Calculated results with some random noise added

approximate HSE run on monoclinic hafnium oxide (P2₁/c), Lu_Hf–Sr_Hf pair (remark: the host may rearrange around Lu_Hf–Sr_Hf(0); the host may rearrange around Sr_Hf(0)) finished: pairing energy (neutral defects, positive means attraction) = 0.83 eV
approximate r²SCAN run on Al2O3 (C2/m), Pd migration by the interstitial mechanism, θ-phase, charge 0 finished: migration energy (E_m) parallel to [0 1 0] = 0.41 eV
approximate HSE run on 4H-silicon carbide, V_C–V_C pair finished: ε(2+/+) − E_v = 1.3 eV
approximate HSE run on wurtzite gallium nitride, As_N–Hᵢ pair finished: pairing energy (As_N× + Hᵢ• ⇌ (As_N–Hᵢ)•, positive means attraction) = 0.01 eV
approximate r²SCAN run on HZO (HfZrO₄) (Pc), Hᵢ diffusion, ordered ferroelectric, -1 charge state finished: migration energy (E_m) parallel to [0 0 1] = 0.66 eV